| Compound | Functional | Remark | Effective work function (EWF) [eV] |
|---|---|---|---|
| In₃Pt/a-Al₂O₃ | ML-r2SCAN | a learned potential made the glass; this method failed a lab check | 3.98 |
| Bi₃N/a-HfO₂ | ML-r2SCAN | a learned potential made the glass; this method failed a lab check | 4.23 |
| largely disordered SrTi on amorphous Al2O3 with 2 O/nm² between them | ML-r2SCAN | a learned potential made the glass; this method failed a lab check | 3.13 |
| crystalline LaTa/a-ZrO₂ | ML-r2SCAN | a learned potential made the glass; this method failed a lab check | 3.52 |
| crystalline MoAlC₂/a-ZrO₂, interfacial oxygen 7 nm⁻² | ML-r2SCAN | a learned potential made the glass; this method failed a lab check | 4.13 |
| crystalline Ta₃Co/a-HfSiO₄, interfacial oxygen 4.5 nm⁻² | ML-r2SCAN | a learned potential made the glass; this method failed a lab check | 4.34 |
| AlLa/a-SiO₂ | ML-r2SCAN | a learned potential made the glass; this method failed a lab check | 3.09 |
| largely disordered AuTi/a-Al₂O₃, interfacial oxygen 4.5 nm⁻² | ML-r2SCAN | a learned potential made the glass; this method failed a lab check | 4.33 |
| Cr₃Nb/a-HfO₂ | ML-r2SCAN | a learned potential made the glass; this method failed a lab check | 3.84 |
| AgW on amorphous Al2O3 | ML-r2SCAN | a learned potential made the glass; this method failed a lab check | 3.98 |
| Ir₃Ru/a-HfO₂ | ML-r2SCAN | a learned potential made the glass; this method failed a lab check | 4.66 |
| crystalline HfMoC₂/a-HfO₂ | ML-r2SCAN | a learned potential made the glass; this method failed a lab check | 4.15 |
| Re₃W/a-Al₂O₃ | ML-r2SCAN | a learned potential made the glass; this method failed a lab check | 4.21 |
| crystalline W3Ru on amorphous Al2O3 | ML-r2SCAN | a learned potential made the glass; this method failed a lab check | 4.53 |
| crystalline Nb₃WC₄/a-HfO₂ | ML-r2SCAN | a learned potential made the glass; this method failed a lab check | 4.14 |
| crystalline Zr₃MoC₄/a-ZrO₂ | ML-r2SCAN | a learned potential made the glass; this method failed a lab check | 4.04 |